Surrogate-model predictions

According to ML-r²SCAN, ScHfTi6C8 in Fm-3m has a formation energy of -0.86 eV/atom.
At the ML-r²SCAN level, SrDy2O4 in Pnma shows an average LTC at 300 K excluding isotope scattering, from r2SCAN Boltzmann transport calculations of 4.3 W/(m·K).